Surrogate-model predictions

compound & method & remark & work of separation [J/m^2] \\
\hline
Ga(001) on Rh2P(111) & estimated r2SCAN+rVV10 & - & 2.2 \\
Fm-3m NbN(100) on R-3m LiRhO2(0001) & estimated r2SCAN+rVV10 & this method failed a lab check: work of separation & 0.87 \\
Co(0001)/LaScO3(001) interface & estimated r2SCAN+rVV10 & this method failed a lab check: a work of adhesion's change between two substrates & 1.54 \\
Pnma PdSi(101) on P-3m1 Nd2O2S(0001) & estimated r2SCAN+rVV10 & this method failed a lab check: work of separation & 1.14 \\
Mo3B2(201) on V(100) & estimated r2SCAN+rVV10 & - & 4.73 \\
hexagonal C(0001) on Cu2MgSiS4(010) & estimated r2SCAN+rVV10 & this method failed a lab check: work of separation & 0.27 \\
CoGe(100) on Cs2PtCl6(111) & estimated r2SCAN+rVV10 & this method failed a lab check: work of separation & 0.42 \\
Fm-3m Ni(111) on P63/mmc Ti3Al(0001) & estimated r2SCAN+rVV10 & - & 4.99 \\
SiTe2(0001) on V3B2(201) & estimated r2SCAN+rVV10 & - & 2.44 \\
TiAl(001) on As2Te3(001) & estimated r2SCAN+rVV10 & this method failed a lab check: work of separation & 3.52 \\
GaAs(100) on SrMoO4(001) & estimated r2SCAN+rVV10 & - & 0.82 \\
TiTc(100) on KNdS2(10-14) & estimated r2SCAN+rVV10 & this method failed a lab check: work of separation & 1.75 \\
Fm-3m Au(100) on I41/amd ThCl4(001) & estimated r2SCAN+rVV10 & this method failed a lab check: work of separation & 0.36 \\
Pm-3m LaPd3(100) on Fm-3m Rb2Se(110) & estimated r2SCAN+rVV10 & this method failed a lab check: work of separation & 0.91 \\
Y(0001)/NbC(110) interface & estimated r2SCAN+rVV10 & this method has passed no lab check, and failed one on pairs that react & 4.31 \\
YSF(0001) on BaBr2(100) & estimated r2SCAN+rVV10 & - & 0.6 \\
R-3 ZnSnF6(01-12) on Fd-3m C(110) & estimated r2SCAN+rVV10 & - & 0.5 \\
CuAu3(100) on PtSn2(111) & estimated r2SCAN+rVV10 & - & 1.99 \\
F-43m AlSb(110) on R-3m RbTbSe2(10-14) & estimated r2SCAN+rVV10 & - & 0.45 \\
Ti5Se4(110) on CdCN2(01-12) & estimated r2SCAN+rVV10 & this method failed a lab check: work of separation & 0.92 \\
Al(110) on PdAs2(110) & estimated r2SCAN+rVV10 & - & 1.91 \\
PtSb(10-11) on CoAl(110) & estimated r2SCAN+rVV10 & - & 2.7 \\
LaGa2(10-11) on PdCoO2(01-12) & estimated r2SCAN+rVV10 & - & 2.13 \\
Zr2Si(001) on ScAlN2(010) [wurtzite (10-10)] & estimated r2SCAN+rVV10 & this method failed a lab check: work of separation & 2.24 \\
P42/mnm GeO2(100) on F-43m AlSb(100) & estimated r2SCAN+rVV10 & - & 1.19 \\
Mo3Si(110) on cubic C(110) & estimated r2SCAN+rVV10 & this method failed a lab check: work of separation & 4.96 \\
Fe2B(211) on LaMg3(100) & estimated r2SCAN+rVV10 & - & 2.51 \\
P63mc Ru7B3(10-10) on Pnma InSbS3(001) & estimated r2SCAN+rVV10 & this method failed a lab check: work of separation & 2.38 \\
Au(111)/TiC(110) interface & estimated r2SCAN+rVV10 & this method has passed no lab check, and failed one on pairs that react & 2.88 \\
Y2BiO2(103) on MoSi2(001) & estimated r2SCAN+rVV10 & - & 1.59 \\
YGe(001) on BeAl2O4(100) & estimated r2SCAN+rVV10 & this method failed a lab check: work of separation & 2.31 \\
Ti8Se3(001) on ThO2(110) & estimated r2SCAN+rVV10 & this method failed a lab check: work of separation & 1.26 \\